{"formula": "U54Ir17", "sg": "Immm", "case": "neutral Ir vacancy, under iridium-rich conditions", "xc": "ML-r2SCAN meta-GGA", "formation energy [eV]": 3.35}
{"formula": "Ir3O2Ge2", "sg": "R-3m", "case": "neutral O vacancy, under oxygen-rich conditions", "xc": "ML-r2SCAN+rVV10", "formation energy [eV]": 2.29}
{"formula": "LiPbAs3O9", "sg": "P-1", "case": "neutral O vacancy, under oxygen-rich conditions", "xc": "ML-r2SCAN meta-GGA", "formation energy [eV]": 1.81}
{"formula": "NaMoGeP3", "sg": "P3m1", "case": "neutral Ge vacancy, Ge-rich", "xc": "ML-r2SCAN+rVV10", "formation energy [eV]": 1.80}
{"formula": "CsCu3TiS4", "sg": "P21/m", "case": "neutral Cs vacancy, Cs-rich", "xc": "ML-r2SCAN meta-GGA", "formation energy [eV]": 3.34}
{"formula": "Bi4SeS2", "sg": "R-3m", "case": "neutral S vacancy, under sulfur-rich conditions", "xc": "ML-r2SCAN meta-GGA", "formation energy [eV]": 1.68}
{"formula": "Mg3AuMo4N8", "sg": "P6_3/mmc", "case": "neutral N vacancy, under nitrogen-rich conditions", "xc": "ML-r2SCAN meta-GGA", "formation energy [eV]": 1.28}
{"formula": "MgW2S7", "sg": "P2_1/c", "case": "neutral Mg vacancy, under magnesium-rich conditions", "xc": "ML-r2SCAN meta-GGA", "formation energy [eV]": 4.71}